Surrogate-model predictions

cubic HfB12(110)/face-centered cubic Pt(111); ML-predicted r2SCAN+rVV10; interfacial work of separation: 5.1 J/m²
cubic YPt3(110)/cubic CaO(100); ML-predicted r2SCAN+rVV10 (remark: this method failed a lab check: work of separation); interfacial work of separation: 1.4 J/m²
Re(0001)/rutile-structured IrO2(110) interface; ML-predicted r2SCAN+rVV10 (remark: this method has passed no lab check, and failed one on pairs that react); interfacial work of separation: 3.5 J/m²
R-3m Y2C(0001) on I4/mmm Bi2O2Se(112); ML-predicted r2SCAN+rVV10 (remark: this method failed a lab check: work of separation); interfacial work of separation: 3.5 J/m²
orthorhombic NiSi(001)/tetragonal TaAs(001); ML-predicted r2SCAN+rVV10; interfacial work of separation: 4 J/m²
face-centered cubic Au(111)/D0a Cu3Al(021); ML-predicted r2SCAN+rVV10; interfacial work of separation: 2.8 J/m²
face-centered cubic Pt(110)/tetragonal AlInP2(100) [zincblende (110)]; ML-predicted r2SCAN+rVV10 (remark: this method failed a lab check: work of separation); interfacial work of separation: 3.3 J/m²
SiO2(100) (I-42d)/cubic K2SnCl6(110); ML-predicted r2SCAN+rVV10; interfacial work of separation: 1.2 J/m²
Fm-3m CaSe(100) on I4/mmm K2MgH4(001); ML-predicted r2SCAN+rVV10; interfacial work of separation: 0.5 J/m²
rhombohedral SrNiF6(11-20)/hexagonal BeO(11-20); ML-predicted r2SCAN+rVV10; interfacial work of separation: 0.8 J/m²
hexagonal Yb3Si5(10-11)/monoclinic As2Te3(201); ML-predicted r2SCAN+rVV10 (remark: this method failed a lab check: work of separation); interfacial work of separation: 1.2 J/m²
tetragonal CuInSe2(110)/cubic antiperovskite Ca3PN(110); ML-predicted r2SCAN+rVV10; interfacial work of separation: 1 J/m²
R-3c Al2O3(0001) on I4/mmm Sr4P2O(101); ML-predicted r2SCAN+rVV10; interfacial work of separation: 2.1 J/m²
P42/mnm TaO2(100) on Cmcm Zr3AlN(001); ML-predicted r2SCAN+rVV10; interfacial work of separation: 1.9 J/m²
hexagonal LiPd(10-10)/tetragonal Pd4S(110); ML-predicted r2SCAN+rVV10; interfacial work of separation: 3 J/m²
orthorhombic BaZnF4(010)/γ-Mg2GeO4(110); ML-predicted r2SCAN+rVV10; interfacial work of separation: 1.1 J/m²